compound & space group & case & functional & remark & result \\
\hline
WMoN & No. 57 & - & ML-r²SCAN & - & estimated band gap 0.00 eV \\
Na3YAt2Br4 & P21/c & (010) surface & ML-r²SCAN & - & surface energy 0.14 J/m2 \\
SiO2(001) (α-cristobalite type)/K(110) interface & - & - & ML-r2SCAN+rVV10 & this method failed a lab check & work of separation 1.56 J/m² \\
PbMgCdO4 & No. 91 & T/K = 300 & ML-r²SCAN & - & isotopically pure lattice thermal conductivity 7.8 W/(m K) \\
Cu2PtO4 & No. 12 & - & ML-r2SCAN+U & without LO-TO splitting & top optical phonon 647 cm-1 \\
Sr12AlFe3Rh3O22 & No. 107 & - & ML-r²SCAN & - & bulk modulus 127 GPa \\
ScBe2Si & No. 63 & (112) surface plane & ML-r²SCAN & - & work function 4.25 eV \\
Ca2CTa2O8 & No. 15 & (110) surface plane & ML-r2SCAN+U & - & surface energy 0.73 J/m2 \\